According to ML-r2SCAN, a film of Ta2AlC on 3C-SiC(100) has a specific interfacial energy of 1.5 J/m^2.
At the ML-r2SCAN level, PdH on O-terminated diamond(111) shows a specific interfacial energy of -3.8 J/m^2.
At the ML-r2SCAN level, a film of Ni2In3 on β-Ga2O3(001) shows a specific interfacial energy of 1.4 J/m^2.
At the ML-r2SCAN level, a film of RuSb on 4H-SiC(0001) shows a specific interfacial energy of 1.3 J/m^2.
According to ML-r2SCAN, a film of RhO2 on AlGaN2(10-10) has a specific interfacial energy of -1.0 J/m^2.
At the ML-r2SCAN level, a film of PdCu3 on GaP(110) shows a specific interfacial energy of 0.7 J/m^2.
At the ML-r2SCAN level, a film of NbPtSi on 6H-SiC(000-1) shows a specific interfacial energy of 1.9 J/m^2.
According to ML-r2SCAN, a film of Hf on GaAs(100) has a specific interfacial energy of -0.7 J/m^2.